Estimated by a model fitted to DFT

Compound  System  Method  Remark  Thermodynamic +2/+1 level above the valence band [eV]
c-Si  one Ge atom in place of a host Si atom with Cl on the Si sublattice as its nearest neighbour  estimated HSE06  shallow levels aren't counted  0.53